ML estimates for possibly hypothetical materials

Q: What does ML-r2SCAN give for Li3Ga2C3 in P-3m1?
A: The zero-point vibrational energy (ZPVE) is 79 meV per atom.

Task: estimate the ML-r2SCAN result for Co2SnV in No. 139.
Answer: zero-point vibrational energy (ZPVE) 33 meV per atom

Q: What does ML-r2SCAN+rVV10 give for Ag4ScTe4 in No. 7?
A: The zero-point vibrational energy (ZPVE) is 19 meV per atom.

Task: estimate the ML-r2SCAN+U result for BiFeO6Zn2 in No. 146.
Answer: zero-point vibrational energy (ZPVE) 59 meV per atom